Calculated results with some random noise added

gallium(III) oxide (Ga2O3) (C2/m), diffusion of interstitial He, β-phase, charge state 0 by approximate HSE06 -> energy barrier for migration along [0 1 0] 0.36 eV
monoclinic hafnia, complex formed by a N dopant on an O site and a Li interstitial by approximate HSE06 (remark: N_O–Li_i(+6) may not be converged; N_O(+5) may not be converged) -> pairing energy (N_O (q = +5) + Li_i (q = +1) ⇌ (N_O–Li_i) (q = +6), energy cost of separating the pair) -0.58 eV
h-boron nitride, complex formed by antisite B on the N sublattice and a Mg dopant on a B site by approximate HSE06 (remark: B_N–Mg_B(+3) may not be converged) -> (3+/2+) CTL below the CBM 4.17 eV
HZO (HfZrO4) (Pc), complex formed by a Sc dopant on a Hf site and an Y dopant on a Zr site, an ordered alloy by approximate HSE06 -> (0/2-) CTL above the VBM 1.57 eV
hafnon (hafnium silicate), complex formed by an Y dopant on a Hf site and a vacant O site by approximate HSE06 -> pairing energy (neutral pair from neutral constituents, energy cost of separating the pair) 3.49 eV
wurtzite aluminum nitride (P6_3mc), complex formed by a Hf dopant on an Al site and a S dopant on a N site by approximate HSE06 -> pairing energy (Hf_Al (q = 0) + S_N (q = 0) ⇌ (Hf_Al–S_N) (q = 0), energy cost of separating the pair) 1.02 eV
wurtzite gallium nitride (P6_3mc), complex formed by a Sc dopant on a Ga site and a vacant N site by approximate HSE06 -> pairing energy (Sc_Ga (q = 0) + Va_N (q = +3) ⇌ (Sc_Ga–Va_N) (q = +3), energy cost of separating the pair) -0.18 eV
3C-SiC (F-43m), B on Si's site next to interstitial H by approximate HSE06 -> pairing energy (B_Si (q = -1) + H_i (q = +1) ⇌ (B_Si–H_i) (q = 0), energy cost of separating the pair) 2.22 eV
monoclinic ZrO2 (P21/c), Nb on Zr's site next to Sc on Zr's site by approximate HSE06 -> pairing energy (Nb_Zr (q = +1) + Sc_Zr (q = 0) ⇌ (Nb_Zr–Sc_Zr) (q = +1), energy cost of separating the pair) 0.13 eV
β-silicon nitride (P6_3/m), complex formed by a H interstitial and a H interstitial by approximate HSE06 -> pairing energy (Fermi energy at the conduction band edge, energy cost of separating the pair) -0.35 eV
alpha-aluminum oxide, complex formed by a Ge dopant on an Al site and an Y dopant on an Al site by approximate HSE06 -> (+/-) CTL above the VBM 5.57 eV
diamond cubic silicon, complex formed by a substitutional Al atom and a Fe interstitial by approximate HSE06 -> pairing energy (Fermi energy at the conduction band edge, energy cost of separating the pair) -0.06 eV